crystal & space group & case & theory & remark & result \\
\hline
Ca4Mn2Al6Ni7 & C2/m & - & ML-r2SCAN & - & bulk elastic modulus 82 GPa \\
Zn$_2$V$_2$O$_7$ (zinc pyrovanadate) & C2/m & Ge atom occupying a vanadium lattice site ($\mathrm{Ge_{V}}$) & an ML model of the study of a defect (r²SCAN, against HSE06's band edges, with one trapped carrier's self-interaction removed) & further charges may be stable & energy of formation of the defect with the Fermi energy at the gap centre, in the growth limit that favours it 1.15 eV \\
AlAs$_{1-x}$Sb$_x$ (x = 0.4375)/In$_{0.3125}$Al$_{0.4375}$Ga$_{0.25}$Sb interface on a (110) InP substrate & - & - & ML-HSE06 + SOC & this method failed a lab check & valence band offset ΔE$_v$ (positive if lower in In$_{0.3125}$Al$_{0.4375}$Ga$_{0.25}$Sb) -0.93 eV \\
LaOCl(001) (P4/nmm)/LaCuO$_2$(01-12) (R-3m) heterojunction, coincidence cell 2 & - & - & ML-r²SCAN+rVV10 with HSE06 band edges & - & valence band offset ΔE$_v$ (positive if lower in LaCuO$_2$) -2.30 eV \\
SrScInO$_4$ & Pmc2$_1$ & - & ML-HSE06 & - & high-frequency dielectric constant 3.88 \\
RuAs$_3$ & P-1 & Ru vacancy ($\mathrm{V_{Ru}}$) & ML-r²SCAN with HSE06 band edges & further charges may be stable & (-/0) level relative to the valence band maximum 0.65 eV \\
Rh–amorphous Al$_2$O$_3$ interface, interfacial oxygen 7 nm⁻² & - & - & ML-r2SCAN & a learned potential made the glass; this method failed a lab check & WF_eff 6.33 eV \\
Mg$_2$SiO$_4$(100)/Sb(0001) interface & - & - & ML-r²SCAN+rVV10 & this method failed a lab check & ideal work of separation (W$_{sep}$) 0.37 J/m2 \\
AsSe & R3m & (0001) surface & ML-r²SCAN+D4 & - & surface energy σ 0.15 J/m2 \\
(112)-oriented Ga$_2$Ge surface & Pmma & - & ML-r2SCAN & - & vacuum work function 4.37 eV \\
K$_9$Sr$_2$In$_3$Bi$_6$Sb$_3$ & P-1 & at 300 K & ML-r²SCAN+rVV10 & - & phonon thermal conductivity of the isotopically pure crystal 0.46 W/(m K) \\
I-42m Cu2ZnGeS4(110) on I-42d CuGaS2(110) & - & - & ML-r²SCAN+rVV10 with HSE06 band edges & - & valence band offset ΔE$_v$ (positive if lower in CuGaS$_2$) -0.17 eV \\
In$_3$S$_4$ & Fd-3m & - & ML-r2SCAN & - & resistivity ρ at 300 K 142 μΩ-cm \\
La$_4$HfZrO$_{10}$ & P-1 & neutral O vacancy ($\mathrm{V_{O}}$), O-rich & ML-HSE06 & - & formation energy 6.48 eV \\
(01-12)-oriented Tl$_2$CdSnBr$_6$ surface & R3 & - & ML-r²SCAN+rVV10 & - & surface energy σ 0.22 J/m2 \\
PbGe2F6 & C2/m & - & ML-r²SCAN and r²SCAN+rVV10 & - & high-frequency dielectric constant 3.00 \\